Machine-learning estimates for known or invented materials.

ML-r2SCAN+rVV10 with HSE06 band edges run on P2_1/m HfS3(001) deposited on 4H SiC(10-10) finished: VBO (film − the substrate) = -0.06 eV
ML-DFT-r2SCAN run on zinc chromium oxide ZnCrO4 (I-4), (301)-oriented surface finished: γ_surf = 0.37 J/m²
an ML model of a dielectric-dependent hybrid+SOC run on β-Al0.25Ga1.75O3–β-Al0.5In0.5GaO3 heterointerface, (010) orientation, at the in-plane lattice constant of β-Al1.25Ga0.75O3 (remark: this method failed a lab check) finished: VBO (first layer − the second layer) = -0.26 eV
ML-HSE06+SOC run on AlN–Mg0.125Cd0.25Zn0.625O heterointerface, (10−10) orientation, at the in-plane lattice constant of ZnO (remark: this method failed a lab check) finished: VBO (first layer − the second layer) = -0.45 eV
ML-r2SCAN+rVV10 run on C14H20N2O3 (C2) finished: predicted electronic band gap = 3.99 eV
ML-r2SCAN+rVV10 run on melt-quenched amorphous Te57W25B18 (remark: a learned potential made the glass) finished: formation energy relative to the pure elements = -0.04 eV atom⁻¹
ML-DFT-r2SCAN run on MgSiO3 (R-3) (remark: without LO-TO splitting) finished: maximum zone-center phonon frequency (no LO-TO splitting) = 802 cm^-1
ML-r2SCAN+rVV10 run on CaMoO4(112) with a Na(110) overlayer (remark: this method failed a lab check) finished: separation work = 0.75 J/m²
ML-DFT-HSE06 run on Sr3Al3Ge2SbO14 (P321), substitutional Se impurity at the Sb site (remark: further charges may be stable) finished: charge-state transition level (0/+) referenced to the VBM = 3.21 eV
ML-r2SCAN+rVV10 run on amorphous Sn74Ga18In8 oxide (remark: a learned potential made the glass) finished: mass density ρm = 6.44 g/cc
ML-r2SCAN with HSE06 band edges run on ZrGeF6 (Cmme), Zr vacancy, in the growth that favours it most (remark: further charges may be stable) finished: midgap formation energy = 1.63 eV
ML-r2SCAN+rVV10 with HSE06 band edges run on rubidium potassium sulfide RbKS (Pnma), H interstitial (remark: further charges may be stable) finished: charge-state transition level (0/+) referenced to the VBM = 2.05 eV
ML-DFT-r2SCAN run on CuSeO4 (P2/c) finished: electron band mass = 3.3 m_0
ML-DFT-HSE06 run on NaLa2HfScSe2O5 (P-1) finished: predicted electronic band gap = 3.29 eV
ML-r2SCAN+rVV10 run on I4/mcm Nb5Si3(110) on a C2/m MgV2O6(001) substrate, coincidence cell 2 (remark: this method failed a lab check) finished: ideal work of separation (W_sep) = 2.28 J/m²
ML-DFT-r2SCAN run on rubidium sodium rhodium hydride Rb2NaRhH6 (P-3m1) finished: electron band mass = 0.84 m_0
ML-DFT-r2SCAN run on La (P6_3/mmc), dilute limit of Mg doping finished: impurity solution energy relative to its pure element = -0.10 eV
ML-r2SCAN with HSE06 band edges run on C7H8N2 (I-4), N antisite on the H site (remark: further charges may be stable) finished: charge-state transition level (-/0) referenced to the VBM = 4.16 eV
ML-r2SCAN+D3 run on melt-quenched amorphous As50Se33Ge10Te7 (remark: a learned potential made the glass) finished: energy of formation (E_form) = 0.02 eV atom⁻¹
ML-DFT-r2SCAN run on YNi3 on GaSb(001) finished: energy per unit interface area = -0.10 J/m²
ML-DFT-r2SCAN run on Mg2ZnO3 (P-3m1), at 300 K finished: κ_lat without phonon-isotope scattering = 12.9 W/mK
ML-r2SCAN+rVV10 with HSE06 band edges run on P-3m1 SrZn2P2(0001) deposited on P6_3mc AlN(0001)A finished: VBO (film − the substrate) = 2.40 eV
ML-DFT-HSE06 run on melt-quenched amorphous Si0.52Y0.42Al0.06O0.94N0.55 (remark: a learned potential made the glass) finished: predicted bandgap with tail states = 4.35 eV
ML-DFT-r2SCAN run on Sc-Al-Ru compound Sc6Al5Ru (Immm) finished: plasma energy = 2.89 eV